Estimates, from a fitted model

# ML-estimated E_g [eV]
Y3RuO7, 1.4
NaSbP2S5.4Se0.6, 2.4
I41/amd Lu0.7Nd0.3VO4, 3.6
CoAsO, 0.9
Li3Te3Fe, 1.0
LiLaSe2, 2.6
Tl3SbSe3, 1.3
Ga6Ge5La4Pb3Se28, 1.7
Sr3Sb2S7, 2.1
tetragonal Ni2WO4 (I-42m, No. 121), 2.3
K0.1Li0.9Cu3Sn2O6, 2.2
La4ScNbPdO11, 2.1
GaP0.9Sb0.1, 2.0
NaAgHgS2, 1.8
hexagonal Hg2.98Cd0.02AsSe4I (P6_3mc, No. 186), 2.1
Mg2TaN3, 2.4
Li2ZnTe2, 2.5
Ca3Ag2Sn2S8, 2.3
Ba4Ti3O10, 3.4
KGe2BSe3Cl2, 2.6
GaSb0.4As0.6, 0.8
Sm2MgPdO6, 2.1
Eu0.96Fe0.8Ag0.2O3, 1.6
HoMnS3, 1.2
C0.7N0.3, 3.3
BaTiS2O, 1.0
Fe(SiSb)3, 0.55
cubic KAl0.58Te1.42O6 (Fd-3m, No. 227), 2.8
BaP2SeO8, 5.2
Ag2SnTe3, 0.23
Rb3AlZn2Sn2As6, 1.1
Cd0.73Hg0.27Se, 0.9